Estimates for ideal, clean interfaces

Al(111) on Ca-ended CaTiO3(010) (orthorhombic perovskite structure)
functional: surrogate r²SCAN+rVV10
remark: this method failed a lab check: a work of adhesion's change between two substrates
work of separation: 1.12 J/m²

P63/mmc Zn(0001) on I4/mcm TiSb2(101)
functional: surrogate r²SCAN+rVV10
work of separation: 1.14 J/m²

LiCl(001) with a Bi(0001) overlayer
functional: surrogate r²SCAN+rVV10
remark: this method failed a lab check: a work of adhesion's change between two substrates
work of separation: 0.22 J/m²

ZrTe2(0001) on TiAl(001)
functional: surrogate r²SCAN+rVV10
work of separation: 2.09 J/m²

ZrGe(010) on TaNi2(001)
functional: surrogate r²SCAN+rVV10
work of separation: 3.52 J/m²

Pmmn Cu3Al(100) on Pm-3m FeRh(110)
functional: surrogate r²SCAN+rVV10
work of separation: 3.65 J/m²

YGe(010) on NbAs(103)
functional: surrogate r²SCAN+rVV10
work of separation: 1.93 J/m²

Fd-3m C(111) on C2/m Ca3V2O8(100)
functional: surrogate r²SCAN+rVV10
work of separation: 1.12 J/m²

Pm-3m YbHg(100) on Fm-3m Rh(111)
functional: surrogate r²SCAN+rVV10
work of separation: 3.48 J/m²

Pmmn Ag3Sn(001) on I41/a ZrGeO4(112)
functional: surrogate r²SCAN+rVV10
remark: this method failed a lab check: work of separation
work of separation: 0.95 J/m²

HfRu(110) on Sc3InN(110)
functional: surrogate r²SCAN+rVV10
work of separation: 2.72 J/m²

Ir2Si(001) on BaCu2S2(100)
functional: surrogate r²SCAN+rVV10
remark: this method failed a lab check: work of separation
work of separation: 2.32 J/m²

LiZn(110) on Co2MnSn(110)
functional: surrogate r²SCAN+rVV10
work of separation: 2.88 J/m²

BaWO4(101) with a Co(0001) overlayer
functional: surrogate r²SCAN+rVV10
remark: this method failed a lab check: a work of adhesion's change between two substrates
work of separation: 0.55 J/m²

P-3m1 TiSe2(0001) on Fm-3m LaSe(100)
functional: surrogate r²SCAN+rVV10
work of separation: 1.56 J/m²

ZrS(001) on AcH2(111)
functional: surrogate r²SCAN+rVV10
work of separation: 1.05 J/m²